Formula & Space group & Case & Theory & Remark & Result \\
\hline
Mg3BN3 & P63/mmc & C on N's site, in the growth that favours it most & ML-r2SCAN with HSE06 band edges & further charges may be stable & energy of defect formation with the Fermi level at the gap centre 1.46 eV \\
gadolinium magnesium oxide Gd2Mg2O5 & Pnma & - & ML-r2SCAN and HSE06 & - & ε(0) 14.9 \\
YBiCr6(BO3)8 & P2 & - & ML-r2SCAN+U & - & formation enthalpy -2.60 eV/atom \\
amorphous Al54Si34Sc12 oxide & - & - & ML-r2SCAN & a learned potential made the glass & formation energy -3.11 eV/atom \\